Ag2BeSiS4 (I-4), C on S's site; ML-r2SCAN with HSE06 band edges (remark: further charges may be stable); transition level above valence band (0/-1) 1.12 eV
AgGaSSe (Cc), N-for-Se substitution (N(Se)); ML-r2SCAN+rVV10 with HSE06 band edges (remark: further charges may be stable); transition level above valence band (0/-1) 0.35 eV
Ca2HfSi8O20 (I422), Al-for-Hf substitution (Al(Hf)); ML-HSE06 (remark: further charges may be stable); transition level above valence band (0/-1) 1.36 eV
Mg2P2Se6 (R-3), Sb-for-Se substitution (Sb(Se)); ML-DD-RSH-CAM (remark: further charges may be stable); transition level above valence band (0/-1) 1.80 eV
calcium orthosilicate (Cmc21), Pd-for-Si substitution (Pd(Si)); ML-HSE06 (remark: further charges may be stable); transition level above valence band (0/-1) 2.36 eV
mercuric cyanamide (R-3m), N interstitial (N(i)); ML-HSE06 (remark: further charges may be stable); transition level above valence band (0/-1) 1.54 eV
In7AlAs8 (F-43m), Mg on In's site; ML-HSE06 (remark: further charges may be stable); transition level above valence band (0/-1) 0.04 eV
monoclinic manganese gallium sulfide, Sn-for-Ga substitution (Sn(Ga)); ML-r2SCAN+rVV10 with HSE06 band edges (remark: further charges may be stable); transition level above valence band (0/-1) 1.64 eV
ordered In0.5Al0.5As (R3m), Be-for-Al substitution (Be(Al)); ML-r2SCAN+rVV10 with HSE06 band edges (remark: further charges may be stable); transition level above valence band (0/-1) 0.03 eV
molybdenum(IV) telluride (P63/mmc), Zr-for-Mo substitution (Zr(Mo)); ML-r2SCAN+rVV10 with HSE06 band edges (remark: further charges may be stable); transition level above valence band (0/-1) 0.35 eV
Ag2CdSiTe2Se2 (Fmm2), Sn-for-Si substitution (Sn(Si)); ML-HSE06 (remark: further charges may be stable); transition level above valence band (0/-1) 1.11 eV
lanthanum orthoniobate (C2/m), N-for-O substitution (N(O)); ML-r2SCAN with HSE06 band edges (remark: further charges may be stable); transition level above valence band (0/-1) 1.87 eV
Mg3Al2Si3O12 (Ia-3d), Li on Mg's site; ML-HSE06 (remark: further charges may be stable); transition level above valence band (0/-1) 0.75 eV
Tl2BiInS4 (R-3m), Li-for-In substitution (Li(In)); ML-DD-RSH-CAM (remark: further charges may be stable); transition level above valence band (0/-1) 0.00 eV
KLi10Pa2Si3S8 (R3), Al on K's site; ML-HSE06 (remark: further charges may be stable); transition level above valence band (0/-1) 1.43 eV
K3Sc2NpS6 (C2/m), S vacancy; ML-DD-RSH-CAM (remark: further charges may be stable); transition level above valence band (0/-1) 2.58 eV
Ag2SnTeSe2 (Cmc21), Al-for-Sn substitution (Al(Sn)); ML-r2SCAN+rVV10 with HSE06 band edges (remark: further charges may be stable); transition level above valence band (0/-1) 0.05 eV
ZnO (Pnma), S on O's site; ML-HSE06 (remark: further charges may be stable); transition level above valence band (0/-1) 3.32 eV
Y2TeSe2 (Immm), Te interstitial (Te(i)); ML-r2SCAN+rVV10 with HSE06 band edges (remark: further charges may be stable); transition level above valence band (0/-1) 1.83 eV
Ba3P2Se8 (P21/c), N-for-Se substitution (N(Se)); ML-r2SCAN+rVV10 with HSE06 band edges (remark: further charges may be stable); transition level above valence band (0/-1) 0.58 eV
diboron trioxide (C2/m), N-for-O substitution (N(O)); ML-r2SCAN with HSE06 band edges (remark: further charges may be stable); transition level above valence band (0/-1) 3.52 eV
Lu5AlS9 (P-1), Sn-for-S substitution (Sn(S)); ML-r2SCAN with HSE06 band edges (remark: further charges may be stable); transition level above valence band (0/-1) 2.26 eV
Sr3InRhO6 (R-3c), F-for-O substitution (F(O)); ML-r2SCAN with HSE06 band edges (remark: further charges may be stable); transition level above valence band (0/-1) 2.78 eV
CaYCuTeSe2 (Cmcm), Mg-for-Y substitution (Mg(Y)); ML-HSE06 (remark: further charges may be stable); transition level above valence band (0/-1) 0.02 eV